Rough figures, taken from calculations and perturbed at random.

We report the approximate HSE06 charge-state transition level (2+/0) under the CBM for the Hᵢ–Hᵢ pair in ferroelectric orthorhombic hafnium dioxide as 2.2 eV.
Our approximate HSE06 estimate of the charge-state transition level (+/0) under the CBM for the La_Zr–V_O pair in baddeleyite (zirconium oxide) is 1.15 eV.
In the approximate HSE06 description of the C_O–S_O pair in beta-gallia, the charge-state transition level (2+/0) under the CBM is 2.22 eV.
With exchange and correlation described by approximate HSE06, the charge-state transition level (-/2-) under the CBM for the Be_Al–V_As pair in aluminium arsenide (remark: the host may rearrange around Be_Al–v_As(-2)) is 0.55 eV.
In the approximate HSE06 description of Sn on Ga's site next to a vacancy of O in InGaZnO4 (P2/m, an ordered alloy), the charge-state transition level (3+/+) under the CBM is about 1.77 eV.
The approximate HSE06 functional places the charge-state transition level (2-/3-) under the CBM for the Ga_Al–V_Al pair in θ-aluminium oxide (remark: Ga_Al–v_Al(-3) may not be converged) at about 4.5 eV.
For reference, the approximate HSE06 charge-state transition level (0/-) under the CBM for the V_S–Hᵢ pair in 2H-molybdenum(IV) sulfide is 0.36 eV.
The value we adopt for the approximate HSE06 charge-state transition level (0/2-) under the CBM of the As_Ge–V_Ge pair in argutite (germanium oxide) (remark: the host may rearrange around As_Ge–v_Ge(0); As_Ge–v_Ge can rearrange into a lower defect) is 2.66 eV.
As for the Mg_Al–V_Al pair in sapphire (aluminium oxide) (remark: Mg_Al–v_Al can rearrange into a lower defect), the charge-state transition level (-/2-) under the CBM with approximate HSE06 comes out at about 6.69 eV.
Property: charge-state transition level (3+/+) under the CBM; system: the Ti_Si–V_N pair in β-trisilicon tetranitride; approximate HSE06 value: 5.2 eV.
With approximate HSE06, the charge-state transition level (0/-) under the CBM for F on O's site next to a vacancy of O in cubic Y2O3 (Ia-3) (remark: F_O–v_O(-1) has rearranged away from the named sites) is 0.35 eV.
The entry for the Cl_O–Ga_Al pair in alpha-aluminium oxide (R3̄c) records the approximate HSE06 charge-state transition level (+/-) under the CBM as 1.5 eV.
